- amorphous Si88Y12 oxide: an ML model of a learned potential density 2.49 g cm⁻³
- amorphous Sb90Ta10 oxide: ML-r²SCAN (remark: a learned potential made the glass) energy of formation -1.85 eV/atom
- Ba2VP3O12 (space group Fdd2): ML-r²SCAN enthalpy of formation -2.82 eV/atom
- Pm-3m AuZn(110) on F-43m GaP(110): ML-r2SCAN+rVV10 (remark: this method failed a lab check) work of separation W_sep 1.39 J/m²
- I-42m Cu2ZnGeS4(110) on I-42d CuInS2(101): ML-r2SCAN+rVV10 (remark: this method failed a lab check) work of separation W_sep 0.83 J/m²
- In8TeC4S3 (space group P-6): ML-r²SCAN κL (avg., isotopically pure, 300 K, r2SCAN-BTE) 10.1 W/m·K
- LaInSe3 (space group P21/m): ML-r2SCAN+rVV10 (remark: without LO-TO splitting) highest phonon wavenumber at q = 0 (without LO–TO splitting) 235 cm-1
- ScInGeBr6 (space group P312): ML-r2SCAN+rVV10 CBM effective mass 6.0 m0